Within ML-r2SCAN+rVV10, the (0001) Cu₃Rb₂CsAs₂ surface (R3̄m, no. 166) is found to have a specific surface energy of 0.3 J/m2.